Ca3In4O24Sb6Ti3 [I222, #23] by ML-hybrid DFT (HSE06) → optical anisotropy Δn 0.07
yttrium cobalt manganese oxide YCoMnO5 [Pbam, #55] by ML-r²SCAN+U and HSE06 → optical anisotropy Δn 0.30
gallium vanadium oxide Ga3VO7 [R3m, #160] by ML-DFT (r2SCAN) → optical anisotropy Δn 0.03
MgCN2 [R-3m] by ML-HSEsol, of the electrons alone, at long wavelengths → optical anisotropy Δn 0.52
As2In4O9 [P-3c1, #165] by ML-hybrid DFT (HSE06) → optical anisotropy Δn 0.04
Zn3Te2O [Cc] by ML-DFT (r2SCAN) → optical anisotropy Δn 0.09
CuInSeS4 [I-4] by ML-DFT (r2SCAN) → optical anisotropy Δn 0.21
sodium vanadium oxide Na5VO5 [Pnma, #62] by ML-DFT (r2SCAN) → optical anisotropy Δn 0.02